Neural-network predictions for real and hypothetical materials (not simulated directly):

ML-r²SCAN+rVV10 predicts that the RbMnF₃(100)/BeO(10-10) interface has a shortest distance across of 1.7 Å.
ML-r²SCAN+rVV10 predicts that the Na(100)/ScPd₃(100) interface, fit 2 has a shortest distance across of 2.8 Å.